Approximate values: calculated results with some random noise added.

Modelling anti-bixbyite Mg₃P₂(100) deposited on orthorhombic OsAs₂(101) with approximate r²SCAN+rVV10, one finds that the work of separation is about 1.51 J/m².
Note that the approximate PBE0 transition level above valence band (+1/0) for the Ga_Sn-Ga_Sn complex in rutile SnO₂ (remark: the host may rearrange around Ga_Sn–Ga_Sn(+1)) is about 0.92 eV.
The segregation energy per defect obtained with approximate r²SCAN (VASP, on a learned potential's structure, coarse mesh) for a Σ = 5 (210) boundary in iridium containing phosphorus in interstitial void 1 is about -2.57 eV.
[approximate r²SCAN] The lowest energy found relative to the nearest pair (charge 0, 4.61 Å apart) for the F_O-N_O complex in baddeleyite-type HfO₂ is about 0.18 eV.
Approximate r²SCAN puts the segregation energy at the deepest site for Sb-doped Ru at 500 K at about -0.95 eV.
The migration barrier (within the (0 0 1) plane) obtained with approximate HSE06 for Cuᵢ migration in wurtzite BeO (P6₃mc, no. 186, net charge 0, unpaired electrons: 1) is about 1.00 eV.
Note that the approximate r²SCAN+rVV10 unrelaxed work of separation for VS₂/phosphorene monolayer is about 0.51 J/m².
With exchange and correlation described by approximate HSE06, the migration barrier (in all three dimensions) for the fluorine–vacancy pair moving on the oxygen sublattice in rock salt MgO (Fm-3m, no. 225, triply positive) (remark: The guest and the vacancy have formal charges of one sign, so they may repel, and be kept together only by the definition) is about 1.68 eV.
The approximate PBE0 functional places the transition level above valence band (+1/0) for the Ca_La-V_O complex in rhombohedral LaAlO₃ (R-3c, no. 167) at 4.25 eV.
If approximate HSE06 is used for the Ca_Zr-La_Zr complex in m-ZrO₂ (remark: the host may rearrange around Ca_Zr–La_Zr(+2)), the resulting metastable transition level below conduction band (+2/+1) is about 5.16 eV.
Approximate HSE06 predicts the segregation energy (from the interior of GaN) for P replacing N at the interface between Al₀.₂₅Ga₀.₇₅N and the GaN(0001) substrate (2.85×10¹⁴ atoms/cm²) to be 0.0 eV.
At the approximate dielectric-dependent hybrid+SOC level, the electron barrier from the first layer into the second for an Y₀.₅Bi₀.₅Ga₀.₂₅Lu₀.₇₅O₃/AgTaₓNb₁₋ₓO₃ (x = 0.25) heterostructure on Y₀.₅Bi₀.₅Ga₀.₂₅Lu₀.₇₅O₃(001) (remark: this method failed a lab check: barrier for electrons) is -1.60 eV.
The short answer is that the approximate HSE06 binding energy (positive if they attract) (Si_Y(-1) + Zr_Y(-1) → Si_Y–Zr_Y(-2)) for the Si_Y-Zr_Y complex in cubic Y₂O₃ is 0.37 eV.
Next is an AlAs/ZnSe heterostructure on Ge(110) (remark: this method failed a lab check: barrier for electrons), where approximate HSE06+SOC puts the electron barrier from the first layer into the second at -0.20 eV.
In this work, the segregation energy from the bulk for a-Ti₀.₃₃Si₀.₆₇/Si (contact sample 4, dopant: Sb_Si, plane 3, site 1, NN: 4 Si) at the approximate HSE06+SOC level is about -0.70 eV.
